Properties predicted by machine learning for possibly hypothetical materials.

We ran ML-r2SCAN on Mn7Zn4Cu7Pd2 (space group R-3m) and found that its C$_{abs}$/V of a small sphere in water (700–1350 nm) is 4.78 μm²/μm³.
We ran ML-r2SCAN on Al$_{3}$Ta$_{4}$Ti (space group P4/mmm, no. 123) and found that its max. plasma freq. is 4.36 eV.
When LiTb2Zr2Zn3Ni17 (space group R-3m) is calculated with ML-r2SCAN, the Young modulus is 186 GPa.
We ran ML-r2SCAN on Pd2SeZn3 (space group P4/mmm) and found that its stiffness coefficient c$_{44}$ is 35.4 GPa.